Approximate values from a learned model for known or invented materials (not first-principles results):

Calculations on TlPrPdS3 (P-1, #2) with ML-r2SCAN yield a vibrational contribution to the free energy at 50 K of 27.7 meV per atom.

Calculations on Fe2TiAl (Fm-3m, #225) with ML-r2SCAN yield a vibrational contribution to the free energy at 50 K of 44.7 meV per atom.

With ML-r²SCAN+rVV10, we obtain for CaHgVTe3 (P21/m, #11) a vibrational contribution to the free energy at 50 K of 18.3 meV per atom.

Calculations on Al2SnO5 (Cmcm, #63) with ML-r2SCAN yield a vibrational contribution to the free energy at 50 K of 81.2 meV per atom.

With ML-r²SCAN+rVV10, we obtain for Ba2MgMnGe2Se6 (Pnma) a vibrational contribution to the free energy at 50 K of 23.2 meV per atom.

With ML-r²SCAN+rVV10, we obtain for Ra2SnSe3F2 (Pnma, #62) a vibrational contribution to the free energy at 50 K of 24.3 meV per atom.

With ML-r2SCAN, we obtain for GdTl2O4I (P4/mmm, #123) a vibrational contribution to the free energy at 50 K of 42.8 meV per atom.

Calculations on SrSeO3 (Pnma) with ML-r2SCAN yield a vibrational contribution to the free energy at 50 K of 59.7 meV per atom.